{"formula": "amorphous SiO₂/HfO₂ gate stack with 75% Ac–25% Mo oxide dipole layer", "xc": "ML-DFT (r2SCAN)", "remark": "a learned potential made the glass; this method failed a lab check; the HfO2 is largely crystalline", "ΔV_th [V]": -0.528}
{"formula": "amorphous SiO2/HfO2 with an oxide layer of 50% Tb and 50% Zr", "xc": "ML-DFT (r2SCAN)", "remark": "a learned potential made the glass; this method failed a lab check; the HfO2 is largely crystalline", "ΔV_th [V]": -0.247}
{"formula": "amorphous SiO2/HfO2 with an oxide layer of 50% Ca and 50% Ga", "xc": "ML-DFT (r2SCAN)", "remark": "a learned potential made the glass; this method failed a lab check; the HfO2 is largely crystalline", "ΔV_th [V]": -0.456}
{"formula": "amorphous SiO₂/HfO₂ gate stack with 50% Tc–50% Ti oxide dipole layer", "xc": "ML-DFT (r2SCAN)", "remark": "a learned potential made the glass; this method failed a lab check; the HfO2 is largely crystalline", "ΔV_th [V]": -0.215}
{"formula": "amorphous SiO₂/HfO₂ gate stack with 50% Ta–50% Tl oxide dipole layer", "xc": "ML-DFT (r2SCAN)", "remark": "a learned potential made the glass; this method failed a lab check; the HfO2 is largely crystalline", "ΔV_th [V]": -0.667}
{"formula": "amorphous SiO₂/HfO₂ gate stack with 50% Nb–50% P oxide dipole layer", "xc": "ML-DFT (r2SCAN)", "remark": "a learned potential made the glass; this method failed a lab check; the HfO2 is largely crystalline", "ΔV_th [V]": -0.383}
{"formula": "amorphous SiO₂/HfO₂ gate stack with 75% Pr–25% Pb oxide dipole layer", "xc": "ML-DFT (r2SCAN)", "remark": "a learned potential made the glass; this method failed a lab check; the HfO2 is largely crystalline", "ΔV_th [V]": -0.717}
{"formula": "amorphous SiO2/HfO2 with an oxide layer of 75% Sn and 25% Ba", "xc": "ML-DFT (r2SCAN)", "remark": "a learned potential made the glass; this method failed a lab check; the HfO2 is largely crystalline", "ΔV_th [V]": -0.442}
{"formula": "amorphous SiO2/HfO2 with an oxide layer of 75% Ta and 25% Ho", "xc": "ML-DFT (r2SCAN)", "remark": "a learned potential made the glass; this method failed a lab check; the HfO2 is largely crystalline", "ΔV_th [V]": -0.132}
{"formula": "amorphous SiO2/HfO2 with an oxide layer of Gd", "xc": "ML-DFT (r2SCAN)", "remark": "a learned potential made the glass; this method failed a lab check; the HfO2 is largely crystalline", "ΔV_th [V]": -0.446}
{"formula": "amorphous SiO₂/HfO₂ gate stack with 75% Th–25% Ta oxide dipole layer", "xc": "ML-DFT (r2SCAN)", "remark": "a learned potential made the glass; this method failed a lab check; the HfO2 is largely crystalline", "ΔV_th [V]": -0.331}
{"formula": "amorphous SiO2/HfO2 with an oxide layer of 50% Lu and 50% Tm", "xc": "ML-DFT (r2SCAN)", "remark": "a learned potential made the glass; this method failed a lab check; the HfO2 is largely crystalline", "ΔV_th [V]": -0.239}
{"formula": "amorphous SiO₂/HfO₂ gate stack with 50% Li–50% U oxide dipole layer", "xc": "ML-DFT (r2SCAN)", "remark": "a learned potential made the glass; this method failed a lab check; the HfO2 is largely crystalline", "ΔV_th [V]": -0.594}
{"formula": "amorphous SiO2/HfO2 with an oxide layer of 75% Zr and 25% Mg", "xc": "ML-DFT (r2SCAN)", "remark": "a learned potential made the glass; this method failed a lab check; the HfO2 is largely crystalline", "ΔV_th [V]": -0.137}
{"formula": "SiO₂/HfO₂ (amorphous, dipole layer: W oxide, cation dose: 10.9×10¹⁴/cm²)", "xc": "ML-DFT (r2SCAN)", "remark": "a learned potential made the glass; this method failed a lab check; the HfO2 is largely crystalline", "ΔV_th [V]": -0.222}
{"formula": "amorphous SiO₂/HfO₂ gate stack with 75% Lu–25% U oxide dipole layer", "xc": "ML-DFT (r2SCAN)", "remark": "a learned potential made the glass; this method failed a lab check; the HfO2 is largely crystalline", "ΔV_th [V]": -0.138}
{"formula": "amorphous SiO2/HfO2 with an oxide layer of 75% Sr and 25% Hg", "xc": "ML-DFT (r2SCAN)", "remark": "a learned potential made the glass; this method failed a lab check; the HfO2 is largely crystalline", "ΔV_th [V]": -1.199}
{"formula": "amorphous SiO₂/HfO₂ gate stack with 50% Nb–50% Sc oxide dipole layer", "xc": "ML-DFT (r2SCAN)", "remark": "a learned potential made the glass; this method failed a lab check; the HfO2 is largely crystalline", "ΔV_th [V]": -0.110}
{"formula": "amorphous SiO₂/HfO₂ gate stack with 75% B–25% Li oxide dipole layer", "xc": "ML-DFT (r2SCAN)", "remark": "a learned potential made the glass; this method failed a lab check; the HfO2 is largely crystalline", "ΔV_th [V]": -0.582}
{"formula": "amorphous SiO₂/HfO₂ gate stack with 75% V–25% Nd oxide dipole layer", "xc": "ML-DFT (r2SCAN)", "remark": "a learned potential made the glass; this method failed a lab check; the HfO2 is largely crystalline", "ΔV_th [V]": -0.287}
{"formula": "amorphous SiO₂/HfO₂ gate stack with 75% Sr–25% Ge oxide dipole layer", "xc": "ML-DFT (r2SCAN)", "remark": "a learned potential made the glass; this method failed a lab check; the HfO2 is largely crystalline", "ΔV_th [V]": -0.923}
{"formula": "amorphous SiO2/HfO2 with an oxide layer of 50% Dy and 50% Ra", "xc": "ML-DFT (r2SCAN)", "remark": "a learned potential made the glass; this method failed a lab check; the HfO2 is largely crystalline", "ΔV_th [V]": -0.767}
{"formula": "amorphous SiO₂/HfO₂ gate stack with 75% Mo–25% Te oxide dipole layer", "xc": "ML-DFT (r2SCAN)", "remark": "a learned potential made the glass; this method failed a lab check; the HfO2 is largely crystalline", "ΔV_th [V]": -0.489}